Surrogate-model predictions

Task: estimate the ML-estimated HSE06 result for the Nb–O complex (Nb_La–O_i) in hexagonal lanthanum(III) oxide (remark: shallow levels aren't counted).
Answer: (3+/2+) level's depth below the conduction band minimum 4.87 eV

Task: estimate the ML-estimated HSE06 result for the B–Be complex (B_C–Be_Si) in 3C-carborundum.
Answer: binding energy (Fermi level in the middle of the gap, > 0 is attractive) 1.13 eV

Task: estimate the ML-estimated HSE06 result for the Al–Cr complex (Al_Hf–Cr_i) in monoclinic hafnium dioxide [P21/c, no. 14].
Answer: binding energy ((Al_Hf–Cr_i)^{+} formed from Al_Hf^{-} + Cr_i^{2+}, > 0 is attractive) 1.55 eV

Task: estimate the ML-r²SCAN result for interstitial Ta (Ta_i) diffusion in ordered ferroelectric Hf0.5Zr0.5O2 [Pc, no. 7] (q = +3).
Answer: migration barrier 2.35 eV

Q: What does ML-HSE06 give for the Ta–Zn complex (Ta_Al–Zn_Al) in α-aluminium oxide (remark: shallow levels aren't counted)?
A: The (2−/3−) level relative to the valence band maximum is 7.83 eV.

Q: What does ML-HSE06 give for the La–Mn complex (La_Zr–Mn_i) in monoclinic zirconium oxide [P21/c, no. 14]?
A: The binding energy ((La_Zr–Mn_i)^{0} formed from La_Zr^{-} + Mn_i^{+}, > 0 is attractive) is 0.51 eV.

Task: estimate the estimated HSE06 result for Cu on Ga's site next to Sb on Ga's site in wurtzite GaN [P63mc] (remark: shallow levels aren't counted).
Answer: (+/0) level relative to the valence band maximum 0.99 eV

Task: estimate the estimated HSE06 result for the F–Mg complex (F_As–Mg_Ga) in gallium(III) arsenide (GaAs).
Answer: binding energy ((F_As–Mg_Ga)^{-} formed from F_As^{0} + Mg_Ga^{-}, > 0 is attractive) 1.15 eV

Task: estimate the surrogate HSE06 result for the In–Ni complex (In_Mo–Ni_Mo) in molybdenite (molybdenum(IV) sulfide) [P63/mmc, no. 194] (remark: shallow levels aren't counted).
Answer: (−/2−) level relative to the valence band maximum 0.42 eV

Q: What does ML-estimated r²SCAN give for interstitial I (I_i) diffusion in aluminium nitride (AlN) (q = -1)?
A: The migration barrier is 1.35 eV.

Q: What does estimated HSE06 give for the Cd–Nb complex (Cd_Ge–Nb_Ge) in alpha-quartz germanium oxide?
A: The binding energy ((Cd_Ge–Nb_Ge)^{-} formed from Cd_Ge^{2-} + Nb_Ge^{+}, > 0 is attractive) is 1.82 eV.

Q: What does ML-estimated HSE06 give for the Be–Zn complex (Be_Zn–Zn_i) in zinc(II) oxide (ZnO)?
A: The binding energy ((Be_Zn–Zn_i)^{2+} formed from Be_Zn^{0} + Zn_i^{2+}, > 0 is attractive) is 0.86 eV.